None of the values below was calculated or measured; each is a machine-learned estimate of what the named method would yield. Some random noise has been added.

Result for the Na(110)/N-ended ε-TaN-type TaN(11-21) interface after the addition of a sheet density of 1.2e15 C atoms per cm² (remark: not checked against measurements), estimated r2SCAN level, work of separation after relaxation: 1.1 J/m2.
The estimated HSE06 pair stabilization energy (energy saved by combining two neutral defects into a neutral complex) for the first-neighbour pair formed by a single Cl interstitial and a single Ca atom replacing Ge in rutile GeO2 is 2.6 eV.
The estimated r2SCAN prediction for the dopant segregation energy of an interstitial Cl atom at the interface that Si(111) forms with Y (remark: an idealized interface) is -5.7 eV.
The short answer is that the estimated HSE06 neutral complex binding energy for one Na atom in place of a host W atom paired with substitutional C on the S site at nearest-neighbour distance in bulk 2H-WS2 is 0.9 eV.
According to estimated HSE06, the defect-pair binding energy (all species neutral, positive for attraction) for the nearest-neighbour pair of an interstitial Nb atom and one Ag atom in place of a host Ge atom in SiGe (F-43m) equals about 1.95 eV.
Estimated pair binding energy (neutral charge states, negative if unbound) for substitutional Ti on the Mo site adjacent to a vacant Mo site in bulk 2H-MoS2 (estimated HSE06): 0.3 eV.
Estimated binding energy (cost of moving the two defects far apart, all species neutral) for SiGe containing an extra Ta atom between lattice sites and Ba on the Si sublattice as nearest neighbours (estimated HSE06): 2.4 eV.
For the B_Si substitutional defect placed at the PtTe2-on-Si(110) interface (remark: an idealized interface), the energy of segregation (dopant at the optimal interface site minus dopant in the semiconductor) expected from estimated r2SCAN is about -0.4 eV.
For an interstitial N atom in the first coordination shell of an extra Pt atom between lattice sites in rutile TiO2 (remark: all defects neutral), estimated HSE06 gives the defect-pair binding energy as 3.3 eV.
In the case of the Al interstitial placed at the Pt-on-SiGe(110) interface (remark: an idealized interface), the segregation energy per dopant atom from estimated r2SCAN is -3.79 eV.
The estimated HSE06 result for the binding energy of the added interstitial of a vacancy with four Be on neighbouring lattice sites in silicon with an interstitial Li atom attached (remark: all defects neutral) is 1.5 eV.
In the estimated r2SCAN description of a film of Pt(111) on B-ended aluminium diboride-type TiB2(0001) with a sheet density of 9.0e14 P atoms per cm² at the interface (remark: not checked against measurements), the relaxed work of adhesion is 1.62 J/m².
For interstitial H in the interfacial region of amorphous Al2O3/Si(001) (remark: an idealized interface; a learned potential made the glass), estimated r2SCAN gives the interfacial segregation energy (energy at the preferred interface site, taking the semiconductor interior as zero) as -0.95 eV.
